All values below are estimates from a machine-learned model of what the named method would give, not calculations or measurements. Some random noise has been added.

Method: ML-estimated r²SCAN+rVV10; property: relaxed interfacial work of separation; structure: an overlayer of Al3Sc(111) on IrO2(110) (rutile type) with chlorine at a coverage of 0.12 ML at the buried interface (remark: this method has passed no lab check, and failed one on pairs that react); value: 3.4 J m-2.
This section concerns CuAu(101) on WO2(100) (tugarinovite type) with carbon impurities at 1.2e15 cm⁻² between them (remark: this method has passed no lab check, and failed one on pairs that react), whose separation energy per unit area (after relaxation, impurity kept on the side that minimizes the energy) in ML-estimated r²SCAN+rVV10 is about 1.2 J m-2.
Property: work of separation (relaxed separated slabs minus the joined interface, per unit area, with the impurity on its preferred side); system: an overlayer of Mg(0001) on Ti-terminated Ti2AlN(0001) (211 MAX type) with aluminum impurities at 1.1e15 cm⁻² at the buried interface (remark: not checked against measurements); ML-estimated r2SCAN meta-GGA value: about 1.8 J m-2.
What does ML-estimated r²SCAN+rVV10 give for the relaxed work of separation of the Cu(111)-on-HfSiO4(100) (zircon type) interface carrying carbon at 1/4 monolayer coverage (remark: this method failed a lab check: a work of adhesion's change between two substrates)? about 0.6 J m-2.
ML-estimated r2SCAN meta-GGA | the interface between Zn(0001) and C-terminated WC(0001) (tungsten carbide type) containing nitrogen at a dose of 1.4e15 cm^-2 (remark: not checked against measurements) | relaxed work of separation (impurity left on the energetically preferred surface) | 1.9 J m-2
The ML-estimated r²SCAN+rVV10 functional places the interfacial work of separation for an overlayer of Cu(111) on Ta3N5(011) (pseudobrookite type) with 6.2e14 oxygen atoms per square centimetre at the buried interface (remark: this method failed its lab check) at 1.70 J m-2.
